ML-r²SCAN+rVV10 with HSE06 band edges gives Ag₃Sn(001) on AlGa₃N₄(010) [wurtzite (11-20)] (remark: this method failed a lab check) an n-type Schottky barrier of 1.55 eV.
ML-r²SCAN gives Li₆BaCd₂O₆ (R3̄, #148) a B_0 of 91 GPa.
ML-HSE gives Mg on the Cu site (Mg_{Cu}) in CuGa₃As₂Se₂ (P4̄m2, #115) (remark: further charges may be stable) an E(1+/0) - E_VBM of 0.97 eV.
ML-r²SCAN, quasi-harmonic to first order predicts that GdTa₄Nb₂B₁₃ (Cm, #8) has a mean linear thermal expansion coefficient at 300 K from r2SCAN of 5.5 ppm/K.